Surrogate-model predictions

Calculations on the nearest-neighbour pair of the Na_i defect and a single N atom replacing B in bulk hexagonal BN with ML-predicted HSE06 (remark: shallow levels aren't counted) yield a transition level above valence band (+2/+1) of 0.33 eV.